Output of a DFT surrogate for materials that may not exist (not simulated directly):

With ML-DFT (r2SCAN), we obtain for the (20-21) surface of TaNiB in P63/mmc a surface energy σ of 2.98 J/m2. Calculations on Ga3Si3Ni13Ir13 in P-42_1m with ML-DFT (r2SCAN) yield a ΔEf of -0.23 eV atom⁻¹. With ML-r2SCAN, quasi-harmonic to first order, we obtain for Cu2MnSiSe4 in Pmn2_1 an average linear CTE at room temperature (r2SCAN) of 9.8 10⁻⁶/K. Calculations on Fm-3m CsH(100) on I-42d AgGaSe2(101) with ML-r2SCAN+rVV10 (remark: this method failed a lab check) yield a work of interfacial separation of 0.57 J/m2. Calculations on the (001) surface of W4Re in Fmmm with ML-DFT (r2SCAN) yield an E_vac − EF of 4.89 eV. With ML-r2SCAN+rVV10, we obtain for Al(001) in contact with Ni2Si(101) (remark: this method failed a lab check) a work of separation (WoS) of 3.27 J/m2. With ML-DFT (r2SCAN), we obtain for Ba2Na2Cu2PS4 in Amm2 a ΔEf of -1.28 eV atom⁻¹. Calculations on a silicon interstitial in sinoite (disilicon dinitride oxide) with ML-r2SCAN with HSE06 band edges (remark: further charges may be stable) yield an E(+1/0) - E_VBM of 3.79 eV. With ML-HSE06 with spin–orbit coupling, we obtain for the interface of HgxCd1−xS (x = 0.4375) with CdS1−xTex (x = 0.125) (substrate: InP(001)) (remark: this method failed a lab check) a conduction-band offset (CdS0.875Te0.125 minus Hg0.4375Cd0.5625S) of 0.54 eV. Calculations on an oxygen vacancy in HfSnO4 in Pca2_1 with ML-hybrid DFT (HSE06) (remark: further charges may be stable) yield an E(0/−1) - E_VBM of 4.46 eV. With ML-DFT (r2SCAN), we obtain for crystalline ScTa on amorphous Al2O3 (remark: a learned potential made the glass) an unrelaxed W_sep of 4.31 J/m2. With ML-hybrid DFT (HSE06), we obtain for SmMnZnGa3Se8 in P-4 an ε_inf of 6.51.